# Properties predicted by machine learning for known or invented materials (not calculations)

Formula, Theory, Remark, Mass density [g/cm3]
amorphous Fe81B11Sc8, ML-DFT (r2SCAN), a learned potential made the glass, 6.9